Learned estimates of DFT results (not calculations)

Calculations on R-3 CrGeTe3(0001) on R-3m RbLaS2(10-14), fit 2 with ML-r²SCAN+rVV10 with HSE06 band edges yield an E_v(CrGeTe3) - E_v(RbLaS2) of 0.27 eV.

Calculations on a Bi2O2Se(103)/ScNbO4(010) junction with ML-r²SCAN+rVV10 with HSE06 band edges yield an E_v(Bi2O2Se) - E_v(ScNbO4) of 2.42 eV.